Neural-network predictions.

With ML-HSE, we obtain for SnRuTe [P21/c] an estimated band gap of 0.44 eV.
Calculations on Sr6Fe3Ag2PdO3 [Amm2] with ML-HSE yield an estimated band gap of 0.00 eV.
With ML-HSE, we obtain for CsCaVO4 [P21/m] an estimated band gap of 5.58 eV.
Calculations on BeZnGa4S8 (beryllium zinc gallium sulfide) [No. 81] with ML-HSE yield an estimated band gap of 3.55 eV.
With ML-HSE, we obtain for CaBiZnVO6 [Pnma] an estimated band gap of 4.39 eV.
Calculations on rubidium aluminium sulfate [No. 164] with ML-HSE yield an estimated band gap of 7.60 eV.
Calculations on Bi3TlSe6 (bismuth thallium selenide) [No. 6] with ML-HSE yield an estimated band gap of 0.91 eV.
Calculations on NiOF [No. 40] with ML-HSE yield an estimated band gap of 1.30 eV.
Calculations on KPSeO5 [No. 2] with ML-GW (G0W0 from r2SCAN) yield an estimated band gap of 7.24 eV.
With ML-HSE, we obtain for C16Li8Cl2Cu2N4O2 [No. 2] an estimated band gap of 1.98 eV.
With ML-HSE, we obtain for Sr3Cd5PI13 [No. 166] an estimated band gap of 2.58 eV.
With ML-HSE, we obtain for KIn2GaF6 (potassium indium gallium fluoride) [No. 148] an estimated band gap of 3.95 eV.
Calculations on Si3As4O12 [P-1] with ML-HSE yield an estimated band gap of 5.88 eV.
With ML-HSE, we obtain for AsMo18Se35 [No. 156] an estimated band gap of 0.10 eV.
With ML-PBE0, we obtain for RbIn2NbTe6 (rubidium indium niobium telluride) [No. 148] an estimated band gap of 1.11 eV.
With ML-HSE, we obtain for Al2Mn6Rh7MgSe24 [No. 148] an estimated band gap of 0.00 eV.
With ML-HSE, we obtain for Lu15TaW7ReO48 [No. 1] an estimated band gap of 2.13 eV.
Calculations on CuPtCrO6 [Pnnm] with ML-HSE yield an estimated band gap of 0.15 eV.
With ML-HSE, we obtain for Mo5WN7 (molybdenum tungsten nitride) [No. 59] an estimated band gap of 0.00 eV.
Calculations on ordered Ta0.75Nb0.25S2 [No. 44] with ML-HSE yield an estimated band gap of 0.00 eV.
Calculations on Cs4Ir2(O2)F10 [No. 12] with ML-HSE yield an estimated band gap of 2.59 eV.
With ML-HSE, we obtain for Ca4InO (calcium indium oxide) [No. 155] an estimated band gap of 0.00 eV.
Calculations on MnSeS4 [C2/m] with ML-HSE yield an estimated band gap of 0.20 eV.
Calculations on ordered Mg0.8Zn0.2Se [No. 160] with ML-GW (G0W0 from r2SCAN) yield an estimated band gap of 3.77 eV.